ML-r2SCAN gives GaAgSe$_{2}$ (space group I$\bar{4}$2d) a DOS-weighted average phonon frequency ω$_{av}$ of 138 cm-1.
ML-r²SCAN+rVV10 gives aluminum hafnium titanium oxide glass (Al$_{0.74}$Hf$_{0.14}$Ti$_{0.12}$O$_{1.63}$) (remark: a learned potential made the glass) an average cation coordination number of 5.02.